Neural-network predictions for possibly hypothetical materials (not calculations).

ML-r2SCAN, quasi-harmonic to first order gives Cd2KPrS4 [P-3m1] a r2SCAN-calculated average linear thermal expansivity at room temperature of 12.3 ×10⁻⁶ K⁻¹.
ML-r2SCAN+rVV10, quasi-harmonic to first order predicts that AgInSeTe [Cc] has a r2SCAN-calculated average linear thermal expansivity at room temperature of 4.3 ×10⁻⁶ K⁻¹.
ML-r2SCAN+rVV10, quasi-harmonic to first order gives Rb2ScTe4Y [P2/m] a r2SCAN-calculated average linear thermal expansivity at room temperature of 16.0 ×10⁻⁶ K⁻¹.
ML-r2SCAN, quasi-harmonic to first order gives MoN4SnZr4 [P4/nmm] a r2SCAN-calculated average linear thermal expansivity at room temperature of 7.6 ×10⁻⁶ K⁻¹.
ML-r2SCAN, quasi-harmonic to first order gives AgCu [P4/nmm] a r2SCAN-calculated average linear thermal expansivity at room temperature of 19.0 ×10⁻⁶ K⁻¹.
ML-r2SCAN, quasi-harmonic to first order gives B3Co10Zn [Fm-3m] a r2SCAN-calculated average linear thermal expansivity at room temperature of 12.1 ×10⁻⁶ K⁻¹.
ML-r2SCAN, quasi-harmonic to first order predicts that Au10Fe3In2Zn2 [R-3m] has a r2SCAN-calculated average linear thermal expansivity at room temperature of 17.8 ×10⁻⁶ K⁻¹.
ML-r2SCAN, quasi-harmonic to first order predicts that CMgO5Si [R-3m] has a r2SCAN-calculated average linear thermal expansivity at room temperature of 6.1 ×10⁻⁶ K⁻¹.
ML-r2SCAN, quasi-harmonic to first order gives N4Ta2Tm [Cmcm] a r2SCAN-calculated average linear thermal expansivity at room temperature of 7.0 ×10⁻⁶ K⁻¹.
ML-r2SCAN, quasi-harmonic to first order predicts that AgW3 [Immm] has a r2SCAN-calculated average linear thermal expansivity at room temperature of 6.6 ×10⁻⁶ K⁻¹.
ML-r2SCAN, quasi-harmonic to first order gives As3SbSe6 [P-1] a r2SCAN-calculated average linear thermal expansivity at room temperature of 17.7 ×10⁻⁶ K⁻¹.
ML-r2SCAN predicts that Ba2O8Rh2SiSr [P-1] has a mean linear CTE at room temperature of 9.7 ×10⁻⁶ K⁻¹.
ML-r2SCAN, quasi-harmonic to first order predicts that CoCuS4 [P21/c] has a r2SCAN-calculated average linear thermal expansivity at room temperature of 12.7 ×10⁻⁶ K⁻¹.
ML-r2SCAN, quasi-harmonic to first order predicts that Ge8LaNb14Th [Cmcm] has a r2SCAN-calculated average linear thermal expansivity at room temperature of 7.7 ×10⁻⁶ K⁻¹.
ML-r2SCAN, quasi-harmonic to first order predicts that Cu12Ge9Ru8Sn3 [Immm] has a r2SCAN-calculated average linear thermal expansivity at room temperature of 12.2 ×10⁻⁶ K⁻¹.
ML-r2SCAN predicts that O12Pb4Si3Zr [I4mm] has a mean linear CTE at room temperature of 5.8 ×10⁻⁶ K⁻¹.